At the ML-r2SCAN+rVV10 with HSE06 band edges level, CuAu(101)/GaN(10−10) (wurtzite structure) shows an electron barrier of 1.58 eV.

At the ML-r2SCAN+rVV10 with HSE06 band edges level, Sr(001)/LiF(110) (rock salt structure) shows an electron barrier of 3.81 eV.

According to ML-r2SCAN+rVV10 with HSE06 band edges, CuZn(110)/LaScO3(010) (orthorhombic perovskite structure) has an electron barrier of 3.01 eV.

According to ML-r2SCAN+rVV10 with HSE06 band edges, Au(001)/SrO(110) (rock salt structure) has an electron barrier of 2.43 eV.

At the ML-r2SCAN+rVV10 with HSE06 band edges level, Tl(0001)/KCl(110) (rock salt structure) shows an electron barrier of 2.48 eV.

According to ML-r2SCAN+rVV10 with HSE06 band edges, Cd(0001)/GeO2(0001) (quartz structure) has an electron barrier of 0.18 eV.

At the ML-r2SCAN+rVV10 with HSE06 band edges level, Cu(001) on SiO2(101) (α-cristobalite structure) shows an electron barrier of 3.66 eV.

According to ML-r2SCAN+rVV10 with HSE06 band edges, NiAl(110)/CaWO4(001) (scheelite structure) has an electron barrier of 1.07 eV.

At the ML-r2SCAN+rVV10 with HSE06 band edges level, Ir(001)/Ga2O3(11−20) (corundum structure) shows an electron barrier of 1.16 eV.

At the ML-r2SCAN+rVV10 with HSE06 band edges level, Ni(001)/CaWO4(112) (scheelite structure) shows an electron barrier of 1.36 eV.

At the ML-r2SCAN+rVV10 with HSE06 band edges level, Bi(0001)/SiO2(100) (rutile structure) shows an electron barrier of 2.01 eV.

At the ML-r2SCAN+rVV10 with HSE06 band edges level, Ag(001) on NaTaO3(120) (orthorhombic perovskite structure) shows an electron barrier of 0.04 eV.

According to ML-r2SCAN+rVV10 with HSE06 band edges, Pb(001)/BiOCl(001) (matlockite structure) has an electron barrier of -0.15 eV.

According to ML-r2SCAN+rVV10 with HSE06 band edges, CoAl(110) on SrF2(110) (fluorite structure) has an electron barrier of 3.42 eV.

At the ML-r2SCAN+rVV10 with HSE06 band edges level, Pb(001) on PbWO4(101) (scheelite structure) shows an electron barrier of 1.84 eV.

At the ML-r2SCAN+rVV10 with HSE06 band edges level, Ta(110)/Sc2Si2O7(110) (thortveitite structure) shows an electron barrier of 1.60 eV.

According to ML-r2SCAN+rVV10 with HSE06 band edges, Mo(110)/PbO(001) (litharge structure) has an electron barrier of 0.60 eV.

At the ML-r2SCAN+rVV10 with HSE06 band edges level, Os(0001)/CuAlO2(01−12) (delafossite structure) shows an electron barrier of 1.95 eV.

According to ML-r2SCAN+rVV10 with HSE06 band edges, Cd(0001)/BaF2(110) (fluorite structure) has an electron barrier of 3.46 eV.

At the ML-r2SCAN+rVV10 with HSE06 band edges level, Tl(0001)/SrF2(110) (fluorite structure) shows an electron barrier of 3.55 eV.

At the ML-r2SCAN+rVV10 with HSE06 band edges level, CuPd(110)/BaF2(110) (fluorite structure) shows an electron barrier of 4.18 eV.

At the ML-r2SCAN+rVV10 with HSE06 band edges level, Pt3Sn(111)/ZrO2(001) (baddeleyite structure) shows an electron barrier of 1.70 eV.

According to ML-r2SCAN+rVV10 with HSE06 band edges, Cr(110)/V2O5(001) (shcherbinaite structure) has an electron barrier of 0.34 eV.

According to ML-r2SCAN+rVV10 with HSE06 band edges, Ni(111)/HfGeO4(112) (scheelite structure) has an electron barrier of 2.89 eV.

According to ML-r2SCAN+rVV10 with HSE06 band edges, Ir(111)/NaTaO3(120) (orthorhombic perovskite structure) has an electron barrier of 0.86 eV.

At the ML-r2SCAN+rVV10 with HSE06 band edges level, In(101) on SnO(001) (litharge structure) shows an electron barrier of -0.36 eV.

According to ML-r2SCAN+rVV10 with HSE06 band edges, Ag(111)/KTaO3(110) (cubic perovskite structure) has an electron barrier of -0.35 eV.

At the ML-r2SCAN+rVV10 with HSE06 band edges level, Ti(0001)/BaO(001) (rock salt structure) shows an electron barrier of -0.13 eV.

At the ML-r2SCAN+rVV10 with HSE06 band edges level, Pb(001)/AlF3(11−20) (rhombohedral trifluoride structure) shows an electron barrier of 1.16 eV.

At the ML-r2SCAN+rVV10 with HSE06 band edges level, Ca(111)/Si3N4(0001) (α-silicon nitride structure) shows an electron barrier of 3.32 eV.

According to ML-r2SCAN+rVV10 with HSE06 band edges, V(110) on ThO2(111) (fluorite structure) has an electron barrier of 1.57 eV.

At the ML-r2SCAN+rVV10 with HSE06 band edges level, Zn(0001)/CaSnO3(001) (orthorhombic perovskite structure) shows an electron barrier of 0.61 eV.